Zn9NiIn2 (P4/mmm) by ML-r²SCAN => E_coh (SOC) 1.84 eV per atom
La4Ru2Sn (Cc) by ML-r²SCAN => Fermi velocity v_F (rms) 1.64 ×10⁵ m/s
Ta-terminated Ta2B(001) covered by Pt(001) by ML-r²SCAN+rVV10 (remark: this method failed a lab check) => θ_c 0 degrees
NTeTi2 (R-3m) by ML-r²SCAN => absorption cross section per unit volume of a small sphere in water from 400 to 700 nm 17.3 μm²/μm³